amorphous Sn48Zn25W18S9 oxide / ML-r2SCAN+rVV10 (remark: a learned potential made the glass) / formation energy -1.9 eV/atom
ordered SiSb0.5As1.5 [#55], Vac_Sb center / ML-r2SCAN with HSE06 band edges (remark: further charges may be stable) / transition level above valence band (+1/0) 0.2 eV
Fe7Nb4Er [P4/mmm], (001) surface / ML-RPBE / adsorption energy of O by RPBE -2.0 eV
AuIn2/CdS(000-1) / ML-DFT (r2SCAN) / interface energy 0.4 J/m²
Co6Ta2Te2O17 [#9] / ML-r2SCAN+U+rVV10 / shear modulus 57 GPa
GaP0.625Sb0.375/In0.375Al0.4375Ga0.1875P on Ge(110) / ML-HSE06+SOC (remark: this method failed a lab check) / hole barrier from the first layer into the second 1.0 eV
chromium sesquiselenide [#148] / ML-PBEsol+SOC / resistivity at 300 K 101 μΩ cm
Ta7Nb8IrC16 [P-1] / ML-DFT (r2SCAN) / shear modulus 204 GPa
C4H10CuN12 [#14] / ML-r2SCAN+rVV10 / electron effective mass 23 m_e
V3Cd4Ga2Ag3 [R3m] / ML-DFT (r2SCAN) / shear modulus 28 GPa
amorphous MgO–SiO2–Ta2O5 (51 mol% MgO, 44.8 mol% SiO2, 4.2 mol% Ta2O5) / ML-DFT (r2SCAN) (remark: a learned potential made the glass) / static dielectric constant 8
C12H13N3S [#2] / ML-r2SCAN+rVV10 / electron effective mass 5 m_e
cubic Ag(100)/monoclinic LaTaO4(001) / ML-r2SCAN+rVV10 with HSE06 band edges (remark: this method failed a lab check) / electron barrier 1.4 eV
monolayer BiOBr on NbC(100) / ML-r2SCAN+rVV10 / unrelaxed work of separation 0.5 J/m²
ScMoGaSi3(11-2) slab [#5] / ML-DFT (r2SCAN) / surface energy 1.6 J/m2
Al0.5Ga0.5As/In0.5Ga0.5As0.875Sb0.125 on AlAs0.8125Sb0.1875(001) / ML-HSE06+SOC (remark: this method failed a lab check) / hole barrier from the first layer into the second -0.5 eV